Q: What does ML-DFT-r2SCAN give for ReNiCr (Pnma)?
A: The elastic tensor component C66 is 144 GPa.